Machine-learning estimates, not calculations

1. monoclinic gallia, complex of substitutional P on the O site and a native O interstitial: estimated HSE06 (remark: shallow levels aren't counted) (-/3-) defect level below the bottom of the conduction band 0.26 eV
2. diamond cubic Si [Fd-3m], Bi on Si's site next to interstitial Fe: estimated HSE06 (remark: shallow levels aren't counted) (+/0) defect level above the top of the valence band 1.05 eV
3. monoclinic zirconium oxide, complex of substitutional Li on the Zr site and a Be interstitial defect: ML-estimated HSE06 (remark: shallow levels aren't counted) (2+/+) defect level above the top of the valence band 0.53 eV
4. o-hafnium dioxide [Pca21, no. 29], complex of substitutional Lu on the Hf site and a C interstitial defect: ML-predicted HSE06 Eb (Lu_{Hf} (q = -1) + C_{i} (q = 0) -> (Lu_{Hf}–C_{i}) (q = -1), > 0 is attractive) 0.29 eV
5. bixbyite indium sesquioxide [Ia-3, no. 206], Ga_{i} migration, singly positive: surrogate r2SCAN migration barrier 0.97 eV
6. 4H-carborundum, complex of a native C interstitial and a Na interstitial defect: ML-HSE06 (remark: shallow levels aren't counted) (3+/2+) defect level below the bottom of the conduction band 2.82 eV
7. rutile stannic oxide, complex of substitutional As on the Sn site and substitutional C on the O site: surrogate HSE06 Eb (As_{Sn} (q = +1) + C_{O} (q = +4) -> (As_{Sn}–C_{O}) (q = +5), > 0 is attractive) 1.07 eV
8. monoclinic ordered Hf0.5Zr0.5O2 [Pc, no. 7], complex of substitutional Sb on the Hf site and a vacancy on the Zr sublattice, ordered mixed crystal: ML-HSE06 (remark: shallow levels aren't counted) (0/-) defect level above the top of the valence band 1.71 eV
9. monoclinic indium gallium zinc oxide [P2/m, no. 10], complex of substitutional Al on the Zn site and a Na interstitial defect, ordered mixed crystal: estimated HSE06 Eb (Al_{Zn} (q = +1) + Na_{i} (q = +1) -> (Al_{Zn}–Na_{i}) (q = +2), > 0 is attractive) -0.39 eV
10. sapphire (aluminium oxide), complex of substitutional Sn on the Al site and substitutional Y on the Al site: ML-predicted HSE06 (remark: shallow levels aren't counted) (2-/3-) defect level above the top of the valence band 8.1 eV
11. wurtzite beryllia [P63mc, no. 186], diffusion of the La_{Be}-V_{Be} complex, singly negative: surrogate r2SCAN migration barrier 2.59 eV
12. wurtzite GaN [P63mc], Hf on Ga's site next to a vacancy of Ga: surrogate HSE06 Eb (Hf_{Ga} (q = +1) + V_{Ga} (q = -1) -> (Hf_{Ga}–V_{Ga}) (q = 0), > 0 is attractive) 1.04 eV